Estimates, from a fitted model

Table. ML-estimated static dielectric constant.
Li₂Cr₂O₇ is 7.5
SeF6 is 3.59
LaZnW3S8 is 14.3
Nd2HB3O8 is 11.5
PbZr0.85Ti0.15O3 is 108
BCNa (#194) is 13.2
Tb₃Se₅ is 20.8
Ba₃NaCl₃F₄ is 8.3
NdTa₃Ni₃O₁₂ is 22.6
B₂NiWO₆ is 8.4
Sr₃Ga₂Si₄O₁₄ is 8.9
Ba₂Se₃ is 13.2
Sr₂KGe₂O₇ is 8.9
SCl₄ (#15) is 4.82
SrCa₂Ti₄O₁₁ is 237
SmFe₃B₃.₂N₀.₈O₁₂ is 14.6